Learned estimates of DFT results for real and hypothetical materials (not simulated directly)

We ran ML-r²SCAN on beryllium silicon nitride (BeSiN2) [R-3m] and found that its widest phononic band gap is 0 cm^-1.
We ran ML-r2SCAN+U on ZnNiTiO4 [Imma] and found that its widest phononic band gap is 3 cm^-1.
When ZrVS3 [P2_1/m] is calculated with ML-r²SCAN, the widest phononic band gap is 6 cm^-1.
We ran ML-r²SCAN on dicalcium silicate (Ca2SiO4) [P2_1/c] and found that its widest phononic band gap is 243 cm^-1.
We ran ML-r²SCAN on barium molybdate (BaMoO4) [I4_1/a] and found that its widest phononic band gap is 411 cm^-1.
When Ga2VO6 [P4_2/mnm] is calculated with ML-r2SCAN+U, the widest phononic band gap is 37 cm^-1.
When tungsten oxytetrachloride (WOCl4) [I4] is calculated with ML-r2SCAN+rVV10, the widest phononic band gap is 341 cm^-1.
We ran ML-r2SCAN+rVV10 on KLiNpCl6 [P-31c] and found that its widest phononic band gap is 30 cm^-1.
When LaCoSi2 [P2_1/m] is calculated with ML-r²SCAN, the widest phononic band gap is 21 cm^-1.
We ran ML-r²SCAN on K2Li3P3O10 [C2/c] and found that its widest phononic band gap is 154 cm^-1.
We ran ML-r²SCAN on CaAl2Fe14Ge2B4 [P-1] and found that its widest phononic band gap is 108 cm^-1.
When Rb2F3 [Cmc21] is calculated with ML-r2SCAN+rVV10, the widest phononic band gap is 58 cm^-1.
We ran ML-r2SCAN+rVV10 on Ag2LiSbSe4 [C2/m] and found that its widest phononic band gap is 20 cm^-1.
When Au3TaTeSe3 [R3m] is calculated with ML-r²SCAN, the widest phononic band gap is 45 cm^-1.
When wurtzite-stannite Cu2HgSiSe4 is calculated with ML-r²SCAN, the widest phononic band gap is 140 cm^-1.
We ran ML-r2SCAN+U on Fe2CoCrO4 [P-3m1] and found that its widest phononic band gap is 12 cm^-1.